## tetragonal ordered Hf0.5Zr1.5Pd in P4mm, No. 99
ML-r²SCAN results
energy of formation including the spin-orbit interaction: -0.50 eV per atom

## Co4PdMg in Cmmm
ML-r²SCAN results
energy of formation including the spin-orbit interaction: -0.03 eV per atom